Estimated by a model fitted to DFT

P42/mnm CoGa3(111) on P63/mmc Al5C3N(0001) by ML-r2SCAN+rVV10 (remark: this method failed a lab check: work of separation) → separation work 1.2 J/m^2
hexagonal BN (0001)/hexagonal Na3P (0001) by ML-r2SCAN+rVV10 → separation work 0.3 J/m^2
hexagonal SrPd5 (10-10)/orthorhombic IrGe (101) by ML-r2SCAN+rVV10 → separation work 3.1 J/m^2
α-W (110)/tetragonal CuInS2 (101) by ML-r2SCAN+rVV10 (remark: this method failed a lab check: work of separation) → separation work 2.6 J/m^2
cubic Si (100)/chalcopyrite CuAlTe2 (001) by ML-r2SCAN+rVV10 → separation work 1.4 J/m^2
β-Ta2N (10-10)/413 MAX phase AlTi4N3 (0001) by ML-r2SCAN+rVV10 → separation work 4.5 J/m^2
Im-3m Mo(100) on Cmcm YGe(001) by ML-r2SCAN+rVV10 → separation work 3.3 J/m^2
tetragonal CoSn2 (110)/CaCu5-type YCo5 (11-21) by ML-r2SCAN+rVV10 → separation work 3 J/m^2
I-4 Zr3Te(100) on F-43m InP(100) by ML-r2SCAN+rVV10 (remark: this method failed a lab check: work of separation) → separation work 3.1 J/m^2
rhombohedral ZnTiO3 (10-14)/monoclinic Y2Si2O7 (110) by ML-r2SCAN+rVV10 → separation work 1.5 J/m^2
L-Mg2NF (001)/cubic BaF2 (110) by ML-r2SCAN+rVV10 → separation work 0.7 J/m^2
hexagonal Zr (10-10)/hexagonal C (0001) by ML-r2SCAN+rVV10 → separation work 1.1 J/m^2
monoclinic MoO2 (10-1)/hexagonal Mo2GaC (0001) by ML-r2SCAN+rVV10 → separation work 3.4 J/m^2
tetragonal CoPt (001)/tetragonal BiOBr (001) by ML-r2SCAN+rVV10 (remark: this method failed a lab check: work of separation) → separation work 0.8 J/m^2
hexagonal YCu5 (11-21)/hexagonal Ru (10-10) by ML-r2SCAN+rVV10 → separation work 4 J/m^2
trigonal BaMg2Sb2 (0001)/hexagonal MoS2 (0001) by ML-r2SCAN+rVV10 → separation work 0.4 J/m^2
orthorhombic FeAl3Si2 (001)/cubic CsF (100) by ML-r2SCAN+rVV10 (remark: this method failed a lab check: work of separation) → separation work 1 J/m^2
1T-PtTe2 (0001)/hexagonal Pt2Ge (10-10) by ML-r2SCAN+rVV10 → separation work 1.3 J/m^2
monoclinic Co2Al9 (001)/cubic LaSe (100) by ML-r2SCAN+rVV10 → separation work 1.7 J/m^2
cubic Mg2Ge (110)/perovskite YScO3 (100) by ML-r2SCAN+rVV10 → separation work 1.3 J/m^2
hexagonal TaB2 (10-12)/cubic MgAu (110) by ML-r2SCAN+rVV10 → separation work 2.5 J/m^2
tetragonal WSi2 (110)/cubic LuMg (100) by ML-r2SCAN+rVV10 → separation work 3.3 J/m^2
P-3m1 Co2AlSi2(0001) on F-43m BAs(110) by ML-r2SCAN+rVV10 (remark: this method failed a lab check: work of separation) → separation work 1.6 J/m^2
B2 HoMg (110)/cubic SrHg (111) by ML-r2SCAN+rVV10 → separation work 1.6 J/m^2
Pm-3m CoGa(110) on P63/m Nb3Se4(10-10) by ML-r2SCAN+rVV10 → separation work 1.5 J/m^2
cubic HfN (100)/sodalite-type Ca4Al6O13 (100) by ML-r2SCAN+rVV10 (remark: this method failed a lab check: work of separation) → separation work 2.4 J/m^2
Fm-3m InTe(100) on 6H SiC(10-10) by ML-r2SCAN+rVV10 (remark: this method failed a lab check: work of separation) → separation work 1.9 J/m^2
hexagonal MnBi (10-10)/cubic TiN (100) by ML-r2SCAN+rVV10 → separation work 0.7 J/m^2
cubic SiGe (110)/cubic Rb2PtCl6 (110) by ML-r2SCAN+rVV10 → separation work 0.7 J/m^2
Pm-3m TbMg(110) on Pmmn Cu3Sn(100) by ML-r2SCAN+rVV10 → separation work 2.3 J/m^2
tetragonal Nb5Se4 (110)/cubic GeTe (111) by ML-r2SCAN+rVV10 (remark: this method failed a lab check: work of separation) → separation work 0.8 J/m^2
Fm-3m RbBr(100) on I-42m Cu2ZnGeS4(001) by ML-r2SCAN+rVV10 → separation work 0.3 J/m^2